Estimated by a model fitted to DFT

| compound | method | remark | work of separation [J/m²] |
|---|---|---|---|
| Pd(111) (Fm-3m) on top of NaI(100) (Fm-3m) | ML-predicted r²SCAN+rVV10 | this method failed a lab check: work of separation | 0.83 |
| RbTbSe2(11-20) (R-3m) on top of Pr2O2S(0001) (P-3m1) | ML-predicted r²SCAN+rVV10 | - | 0.69 |
| Cr2AlC(10-10) (P6_3/mmc) on top of Ba2ZrS4(110) (I4/mmm) | ML-predicted r²SCAN+rVV10 | this method failed a lab check: work of separation | 0.92 |
| AcH2(111) (Fm-3m) on top of Pd2B(010) (Pnnm) | ML-predicted r²SCAN+rVV10 | - | 2.19 |
| VB2(10-12) (P6/mmm) on top of SrHfO3(010) (Pnma) | ML-predicted r²SCAN+rVV10 | this method failed a lab check: work of separation | 2.62 |
| V3Ge(111) (Pm-3n) on top of HfH2(101) (I4/mmm) | ML-predicted r²SCAN+rVV10 | - | 3.18 |
| Na(110) on Nb2C(0001) (anti-CdI2 structure) | ML-predicted r²SCAN+rVV10 | this method has passed no lab check, and failed one on pairs that react | 1.41 |
| interface between Pd(001) and Ta-ended Ta2N(10−11) | ML-predicted r²SCAN+rVV10 | this method has passed no lab check, and failed one on pairs that react | 5.33 |
| ZnF2(101) (P4_2/mnm) on top of Cs2S(101) (Pnma) | ML-predicted r²SCAN+rVV10 | - | 0.51 |
| AlB2(10-11) (P6/mmm) on top of GeTe(11-20) (R3m) | ML-predicted r²SCAN+rVV10 | this method failed a lab check: work of separation | 0.9 |
| interface between La(001) and ε-TaN-structured TaN(10−11) | ML-predicted r²SCAN+rVV10 | this method has passed no lab check, and failed one on pairs that react | 2.74 |
| V(111) (Im-3m) on top of SiC(100) (F-43m) | ML-predicted r²SCAN+rVV10 | this method failed a lab check: work of separation | 6.09 |
| Pm-3m HoTl(110) on Im-3m Mo(100) | ML-predicted r²SCAN+rVV10 | - | 3.47 |
| FeAl6(100) (Cmcm) on top of DyH2(110) (Fm-3m) | ML-predicted r²SCAN+rVV10 | - | 1.69 |
| CoGe(110) (C2/m) on top of RuSb2(010) (Pnnm) | ML-predicted r²SCAN+rVV10 | this method failed a lab check: work of separation | 2.51 |
| ThOS(001) (P4/nmm) on top of TiO2(112) (I4_1/amd) | ML-predicted r²SCAN+rVV10 | - | 1.25 |